A fitted model's guesses for possibly hypothetical materials (not calculations)

Calculations on amorphous TeO2–Ta2O5–Y2O3 (66.7 mol% TeO2, 27.3 mol% Ta2O5, 6 mol% Y2O3) with ML-HSE06 (remark: a learned potential made the glass) yield a predicted gap with tail states of 3.88 eV.
Calculations on the (10-1) surface of Yb3TaO6 (C2/m) with ML-r²SCAN yield a surface energy of 1.09 J/m2.
With ML-HSE06, we obtain for the (010) surface of Sr3Mg2Sn6Se14 (Fdd2) (from the bulk band edges) an ionization potential of 5.40 eV.
Calculations on amorphous Hf74Si14Al12 oxide with ML-r²SCAN+rVV10 (remark: a learned potential made the glass) yield a formation energy of -3.56 eV/atom.
With ML-r²SCAN, we obtain for Ga2S6Sr3 (I4/mmm, #139) an electron effective mass of 0.29 m_e.
With ML-r²SCAN, we obtain for AlGaSb2 (110) with a La3Sn7 overlayer an interface energy of 0.11 J/m².
With ML-r²SCAN+rVV10, we obtain for the Ca (111)–wurtzite-structured ZnO (10−10) interface (remark: this method failed a lab check) a work of separation of 2.00 J/m².
Calculations on BeGeNa2O4 (P2_1/c, #14) with ML-r²SCAN yield an electron effective mass of 0.46 m_e.